Estimates for ideal, clean interfaces

Formula & Method & Remark & Result \\
\hline
Fm-3m NdN(100) on P-3m1 Tm2O2S(01-11) & ML-r2SCAN+rVV10 & - & work of interfacial separation 1.56 J m⁻² \\
Pd (111)/FePd (001) interface & ML-r2SCAN+rVV10 & - & work of interfacial separation 4.49 J m⁻² \\
Cmcm LaRh(111) on Fm-3m SrO(100) & ML-r2SCAN+rVV10 & this method failed a lab check: work of separation & work of interfacial separation 1.04 J m⁻² \\
Ag (110)/CrI$_3$ (0001) interface & ML-r2SCAN+rVV10 & this method failed a lab check: work of separation & work of interfacial separation 0.6 J m⁻² \\
Pnma Cr3C2(001) on I41/amd ScPO4(110) & ML-r2SCAN+rVV10 & this method failed a lab check: work of separation & work of interfacial separation 1.15 J m⁻² \\
LuRh$_2$ (111)/ScB$_{12}$ (111) interface & ML-r2SCAN+rVV10 & - & work of interfacial separation 5.85 J m⁻² \\
TaSb$_2$ (001)/RuO$_2$ (100) interface & ML-r2SCAN+rVV10 & - & work of interfacial separation 3.76 J m⁻² \\
P4/mmm PdHg(101) on C2/m AlNbO4(20-1) & ML-r2SCAN+rVV10 & this method failed a lab check: work of separation & work of interfacial separation 0.41 J m⁻² \\
TiAl$_3$ (001)/ThS$_2$ (100) interface & ML-r2SCAN+rVV10 & this method failed a lab check: work of separation & work of interfacial separation 1.62 J m⁻² \\
SrY$_2$O$_4$ (001)/CsN$_3$ (101) interface & ML-r2SCAN+rVV10 & - & work of interfacial separation 0.77 J m⁻² \\
Co$_2$FeAl (110)/InGaP$_2$ (100) [zincblende (110)] interface & ML-r2SCAN+rVV10 & this method failed a lab check: work of separation & work of interfacial separation 2.62 J m⁻² \\
ThN (100)/TaC (100) interface & ML-r2SCAN+rVV10 & - & work of interfacial separation 2.15 J m⁻² \\
Im-3m W(100) on Fm-3m ScN(100) & ML-r2SCAN+rVV10 & this method failed a lab check: work of separation & work of interfacial separation 5.06 J m⁻² \\
V (110)/Pb (111) interface & ML-r2SCAN+rVV10 & - & work of interfacial separation 2.41 J m⁻² \\
SrMg$_2$Sb$_2$ (10$\bar{1}$1)/hexagonal Si$_3$N$_4$ (10$\bar{1}$0) interface & ML-r2SCAN+rVV10 & - & work of interfacial separation 1.67 J m⁻² \\
MnAs (10$\bar{1}$1)/Nb$_4$AlC$_3$ (0001) interface & ML-r2SCAN+rVV10 & - & work of interfacial separation 3.4 J m⁻² \\
Fm-3m Pt(100) on Fd-3m ZrW2(111) & ML-r2SCAN+rVV10 & - & work of interfacial separation 6.67 J m⁻² \\
BiOCl (001)/CaMg$_2$Sb$_2$ (0001) interface & ML-r2SCAN+rVV10 & - & work of interfacial separation 0.48 J m⁻² \\
Al (100)/Nb (100) interface & ML-r2SCAN+rVV10 & - & work of interfacial separation 3.91 J m⁻² \\
NbRh$_3$ (110)/AgTcO$_4$ (001) interface & ML-r2SCAN+rVV10 & this method failed a lab check: work of separation & work of interfacial separation 2.56 J m⁻² \\
Pb (001) on a molybdenum disilicide-type MoSi$_2$ (110) substrate & ML-r2SCAN+rVV10 & this method has passed no lab check, and failed one on pairs that react & work of separation (WoS) 1.4 J m⁻² \\
cubic La (100)/Pd$_4$Se (001) interface & ML-r2SCAN+rVV10 & - & work of interfacial separation 4.17 J m⁻² \\
NbSe$_2$ (0001)/Ir (110) interface & ML-r2SCAN+rVV10 & - & work of interfacial separation 2.1 J m⁻² \\
I41/amd Sn(110) on P21212 Pd7Se4(110) & ML-r2SCAN+rVV10 & - & work of interfacial separation 2.11 J m⁻² \\